Rough figures, taken from calculations and perturbed at random

Formula & Space group & Case & Theory & Remark & Result \\
\hline
HZO & Pc & diffusion of interstitial Ga, ordered ferroelectric, 3+ charge state & approximate DFT (r2SCAN) & - & energy barrier for migration along [1 0 0] 1.49 eV \\
diamond cubic Si & Fd-3m & In on Si's site next to Se on Si's site & approximate hybrid DFT (HSE06) & - & pair binding energy for (In_Si-Se_Si)^0 formed from In_Si^1- + Se_Si^1+ (> 0 is attractive) 1.25 eV \\
rhombohedral lanthanum aluminate & R-3c & pair made of Ca substituting for La and Ca substituting for La & approximate hybrid DFT (HSE06) & - & E(1+/0) - E_VBM 0.48 eV \\
boron nitride & P6_3/mmc & diffusion of interstitial Pd, hexagonal, neutral charge state & approximate hybrid DFT (HSE06) & - & 2D migration barrier in the (0 0 1) plane 0.19 eV \\
monoclinic zirconia & P2_1/c & pair made of Ga substituting for Zr and Ta substituting for Zr & approximate hybrid DFT (HSE06) & the host may rearrange around Ga_Zr–Ta_Zr(+2); the host may rearrange around Ga_Zr(+1) & pair binding energy for (Ga_Zr-Ta_Zr)^2+ formed from Ga_Zr^1+ + Ta_Zr^1+ (> 0 is attractive) 0.39 eV \\
α-Al2O3 & R-3c & C on Al's site next to Ca on Al's site & approximate hybrid DFT (HSE06) & - & E(1-/2-) - E_VBM 5.5 eV \\
wurtzite aluminum nitride & - & pair made of Ge substituting for Al and a vacancy on the N sublattice & approximate hybrid DFT (HSE06) & Ge_Al–v_N(-4) may not be converged & pair binding energy for n-type limit, E_F = E_c (> 0 is attractive) 3.81 eV \\
4H-SiC & P63mc & Mg on Si's site next to Mg on Si's site & approximate hybrid DFT (HSE06) & Mg_Si–Mg_Si can rearrange into a lower defect & pair binding energy for (Mg_Si-Mg_Si)^0 formed from Mg_Si^0 + Mg_Si^0 (> 0 is attractive) 0.26 eV \\